Machine-learning estimates, not calculations

According to ML-HSE06, antimony in place of one carbon atom next to a fluorine interstitial in 4H-SiC (space group P63mc) has a charge-conserving binding energy for Sb_C(+1) + F_i(+1) → Sb_C–F_i(+2) of 0.15 eV.